Machine-learning estimates, not calculations

A Hf vacancy defect paired with Mn at an interstitial site in HfO2 (hafnium(IV) oxide) in Pca21, orthorhombic was studied in ML-predicted hybrid DFT (HSE06), where its binding energy E_b (neutral defects, isolated defects minus complex) equals 8.34 eV.

An Au substitutional on C paired with a Nb substitutional on C in β-carborundum was studied in ML-estimated hybrid DFT (HSE06), where its binding energy E_b (Au_C^{•} + Nb_C^{••} → (Au_C–Nb_C)^{•••}, isolated defects minus complex) equals 0.16 eV.